Output of a DFT surrogate for materials that may not exist

Q: What does ML-DFT (r2SCAN) give for Sc10In2Ga3Pt3Au2 (P4/mmm)?
A: The ρλ product along the best axis is 15.1 ×10⁻¹⁶ Ω m².

Q: What does ML-DFT (r2SCAN) give for Sc2PdSn (Pmmn)?
A: The imaginary part of the interband dielectric function at 1.25 eV is 26.2.

Q: What does ML-DFT (r2SCAN) give for BaCa4CoAg (P21/c)?
A: The imaginary part of the interband dielectric function at 0.75 eV is 44.7.

Task: estimate the ML-DFT (r2SCAN) result for ScRh2In (P4/mmm).
Answer: imaginary part of the interband dielectric function at 2 eV 19.8

Q: What does ML-r²SCAN + SOC give for Sr(H2AsO2)2 (Ccce)?
A: The conduction band spin splitting parameter α_c is 0.0000 eV Å.

Q: What does ML-DFT (r2SCAN) give for TiCa2GeC (Cmcm)?
A: The energy of cohesion is 4.62 eV/atom.

Q: What does ML-r²SCAN+U give for FeV(SbO4)2F2 (P-1) (at 300 K)?
A: The median lifetime of heat-carrying phonons is 8.2 ps.

Task: estimate the ML-r²SCAN shifted to the HSE06 gap + SOC result for SrRhNpO6 (P-31c).
Answer: optical anisotropy Δn (589 nm) 0.77

Task: estimate the ML-DFT (r2SCAN) result for Hf2Zn2Al (P4/mbm).
Answer: energy of cohesion 4.18 eV/atom

Task: estimate the ML-DFT (r2SCAN) result for BaGa4Al (C2/m).
Answer: 450 nm reflectance 65.4 %

Task: estimate the ML-DFT (r2SCAN) result for ThPd5Al2 (I4/mmm).
Answer: ρ_0 × λ 20.8 ×10⁻¹⁶ Ω m²

Task: estimate the ML-DFT (r2SCAN) result for TiTa4Mo (C2/m).
Answer: 33 component of the elastic stiffness tensor in Voigt notation 283 GPa